Estimates, from a fitted model

Columns: ML-estimated direct gap [eV]; ML-estimated melting temperature T_m [kelvins]; ML-estimated thermal conductivity [W/(cm K)]
CaDyRbSe3 3.41 1700 0.0173
Ni0.92Cu0.08O 2.91 2000 0.146
Ge0.84Sn0.16Te 0.30 820 0.0110
In1.72O0.195As0.065S3 2.65 1100 0.0135
Ga2IrO2 1.47 1600 0.087
Bi2RuO6 0.55 1200 0.0289
CsLaO2 4.45 1900 0.0194
Cd0.43Zn0.57O 2.44 1800 0.112
Ge0.07Sn0.93S 1.30 980 0.0103
TbTe0.15MnS2.85 1.38 1500 0.0113
SbAsO 1.41 860 0.0255
Sn0.9824Te0.2S0.8 (space group Fm-3m) 0.55 1000 0.0094
BiS0.85O0.15I 1.59 790 0.0064
Al0.06Ga1.94Se3 (space group C2/m, no. 12) 2.29 1200 0.0171
SrLiYSe3 (space group Cmcm, no. 63) 3.02 1600 0.0183
Yb2Lu2P6O21 3.39 1700 0.0481